compound & space group & case & method & remark & result \\
\hline
amorphous Si0.44Al0.33Sr0.23O1.605 & - & - & an ML model of a learned potential & - & ρ_mass 2.98 g/cc \\
lead aluminate & Ama2 & - & ML-r²SCAN and HSE06 & - & εs 15.3 \\
PaO5Nb & C2 & calculated at 300 K & ML-r²SCAN & - & phonon thermal conductivity of the isotopically pure crystal 4.1 W/(m·K) \\
amorphous Zr0.69Si0.31OxNy (N/(N+O) = 0.5) & - & - & ML-r²SCAN+rVV10 & a learned potential made the glass & formation energy per atom (E_form) -2.42 eV atom⁻¹ \\
Rh4InS8 & F-43m & - & ML-r²SCAN & - & bulk elastic modulus 77 GPa \\
FeNb2Te4 & P1 & - & ML-r²SCAN+rVV10 & - & estimated bandgap energy 0.00 eV \\
Dy3AsO6 & Cmc2_1 & - & ML-HSE06 & - & εs 13.4 \\
ZnRhSc & Cmcm & - & ML-r²SCAN & - & Drude plasma energy ħΩ_p 4.48 eV \\
BaSr11Fe8O24 & Cm & - & ML-r²SCAN+U & - & conduction-band effective mass 12.3 m_0 \\
amorphous Sn46Ga37Si17 oxide & - & - & ML-r²SCAN+rVV10 & a learned potential made the glass & mass density ρm 5.41 g/cc \\
Th2Li2As3O & P4/nmm & - & ML-r²SCAN & - & estimated bandgap energy 0.00 eV \\
a-SiO2/a-HfO2 heterostructure with a ternary oxide interlayer of 75 cation% Ac and 25 cation% Sc & - & - & ML-r²SCAN & a learned potential made the glass; this method failed a lab check; the HfO2 is largely crystalline & threshold voltage shift -0.518 V \\
Hf3Fe2H16C21N4 & P-1 & - & ML-r²SCAN+rVV10 & - & conduction-band effective mass 6.4 m_0 \\
Re(0001) on HfO2(210) (polar orthorhombic hafnia structure) & - & - & ML-r²SCAN+rVV10 & this method failed a lab check & interfacial cleavage energy 1.58 J/m^2 \\
Nd2YTa3O12 & P21/c & - & ML-r²SCAN & - & direction-averaged coefficient of linear thermal expansion (CLTE) at 300 K 7.1 10⁻⁶/K \\
HgCeCsTe3 & Cmcm & cesium vacancy migration, ion charge: 3, path: the easiest & ML-r²SCAN on a learned potential's paths & - & diffusion energy barrier 0.92 eV \\